Estimates for ideal, clean interfaces

* hafnium (0001) bonded to vanadium disilicide (0001) (C40 structure): ML-r2SCAN+rVV10 (remark: this method has passed no lab check, and failed one on pairs that react) reversible work per unit area to separate the interface into two free surfaces 4.41 J m⁻²